ML-r2SCAN predicts that Al with Ir in solid solution (800 K) has a Gibbs free energy of grain boundary segregation of -0.62 eV.